Estimated by a model fitted to DFT

At the estimated r²SCAN+rVV10 level, cubic YPt₃(110) covered by inverse perovskite Ti₃InN(111) shows an interface separation energy of 4.81 J/m2.

According to estimated r²SCAN+rVV10, tetragonal BST50(100) [perovskite (110)] covered by orthorhombic HfGeTe₄(010) has an interface separation energy of 0.32 J/m2.

At the estimated r²SCAN+rVV10 level, nickel(111) on a zirconium monosilicide (111) substrate (remark: this method has passed no lab check, and failed one on pairs that react) shows a work of interfacial separation per unit area of 3.78 J/m2.

According to estimated r²SCAN+rVV10, face-centered cubic lead(111) covered by hexagonal molybdenum monocarbide (10-10) has an interface separation energy of 1.84 J/m2.